# Values estimated by a neural network (not calculations)

Calculations on lanthanum replacing calcium (La(Ca)) in AsCaCu in P63/mmc, no. 194 (growth conditions giving the lowest defect formation energy) with ML-r²SCAN with HSE06 band edges (remark: further charges may be stable) yield a defect formation energy ΔHD,q (q = +1, EF = EV) of 0.71 eV.
Calculations on N vacancy in BaSiN2 in Cmce (in the growth that favours it most) with ML-r²SCAN with HSE06 band edges (remark: further charges may be stable) yield a defect formation energy ΔHD,q (q = +1, EF = EV) of -0.73 eV.
With ML-r²SCAN with HSE06 band edges, we obtain for Ni on Zn's site in ZnBe3Se4 in P-43m (in the growth that favours it most) (remark: further charges may be stable) a defect formation energy ΔHD,q (q = +1, EF = EV) of 0.21 eV.
Calculations on interstitial H in ScSiSe3 in R-3 (in the growth that favours it most) with ML-r²SCAN+rVV10 with HSE06 band edges (remark: further charges may be stable) yield a defect formation energy ΔHD,q (q = +1, EF = EV) of 0.38 eV.